Estimated by a model fitted to DFT

Task: estimate the ML-HSE06 result for Cl at an As site beside a Cl_As substitution in In0.5Ga0.5As, with In and Ga in alternate (001) planes (the real alloy is mostly random).
Answer: energy gain upon Cl_As(0) + Cl_As(+2) → Cl_As–Cl_As(+2) 0.57 eV

Task: estimate the estimated HSE06 result for an yttrium atom occupying a gallium site beside carbon substituting for oxygen in β-Ga2O3 (remark: shallow levels aren't counted).
Answer: energy of the 0/-1 transition above the valence band top 3.68 eV

Task: estimate the estimated HSE06 result for the Ni interstitial and a single Zn atom replacing Sc side by side in cubic Sc2O3 (remark: shallow levels aren't counted).
Answer: transition level above valence band (+2/+1) 1.05 eV

Task: estimate the surrogate HSE06 result for the In_Hf substitutional defect as a nearest neighbour of Li occupying one Hf site in baddeleyite-type HfO2.
Answer: charge-neutral pair binding energy 1.01 eV

Task: estimate the ML-estimated HSE06 result for the Ba_Zr-N_O pair in monoclinic ZrO2 (remark: shallow levels aren't counted).
Answer: transition level above valence band (+5/+3) 0.63 eV

Q: What does ML-HSE06 give for Ni on Ga's site next to interstitial N in wurtzite GaN (remark: shallow levels aren't counted)?
A: The -1/-2 ionization level above the VBM is 3.2 eV.

Q: What does surrogate r2SCAN give for Cr_i(0) in SnO (tetragonal)?
A: The hopping barrier for long-range diffusion is 0.85 eV.

Task: estimate the ML-predicted r2SCAN result for vacancy-mediated calcium diffusion in Ru [P63/mmc] (hcp, on Ru's site, paired with a vacancy of Ru).
Answer: migration enthalpy 2.47 eV

Task: estimate the surrogate HSE06 result for F at a site normally held by O immediately neighbouring a single Ni interstitial in rutile GeO2 [P42/mnm].
Answer: pair binding energy at total charge +2 -0.37 eV

Task: estimate the surrogate HSE06 result for the In_Si-S_N pair in β-Si3N4.
Answer: complex binding energy, In_Si(-1) + S_N(+1) → In_Si–S_N(0) 0.9 eV

Q: What does estimated HSE06 give for one Li atom in place of a host Al atom with a vacancy on the Al sublattice as its nearest neighbour in θ-Al2O3 (remark: shallow levels aren't counted)?
A: The transition level above valence band (-3/-4) is 2.73 eV.

Task: estimate the ML-HSE06 result for interstitial Fe next to interstitial Ni in GaSb-I.
Answer: fixed-charge binding energy for Fe_i(+1) + Ni_i(0) → Fe_i–Ni_i(+1) 0.14 eV

Q: What does surrogate r2SCAN give for mobile interstitial Re [+1] in MoS2 (bulk 2H)?
A: The migration energy is 1.3 eV.

Q: What does ML-predicted HSE06 give for a complex of an extra, interstitial Cr atom and a H interstitial in low quartz (SiO2)?
A: The defect-pair binding energy for Cr_i(+1) + H_i(-1) → Cr_i–H_i(0) is 2.51 eV.

Task: estimate the ML-predicted HSE06 result for the F_O-N_i complex in bixbyite In2O3.
Answer: binding energy (positive if they attract) (F_O(+1) + N_i(-1) → F_O–N_i(0)) 0.95 eV

Task: estimate the ML-r2SCAN result for Ag on interstitial sites in charge state 0 in zircon, ZrSiO4.
Answer: kinetic barrier to long-range diffusion 0.07 eV